Surrogate-model predictions

Calculations on Pm-3m NiAl(110) on Pnma SrZrO3(010) with surrogate r²SCAN+rVV10 (remark: this method failed a lab check: work of separation) yield a work of interfacial separation of 1.39 J m⁻².